- SrCaO₂ [R3̄m]: ML-r2SCAN+rVV10 m_h 1.56 m_0
- CsCuO(110) (Cmcm)/LaSe(100) (Fm3̄m): ML-r2SCAN+rVV10 (remark: this method failed a lab check) work of separation W_sep 0.38 J m-2
- MgIrIn₅ [P4/mmm], pair of In_Ir and Ir_In antisite defects, charge: 0: ML-DFT-r2SCAN formation energy of a pair of neighbouring anti-site defects 1.77 eV
- amorphous Te₀.₆₂W₀.₂₉Zr₀.₀₅Nb₀.₀₄O₂.₃₁: ML-r2SCAN+rVV10 (remark: a learned potential made the glass) formation energy per atom -1.67 eV/atom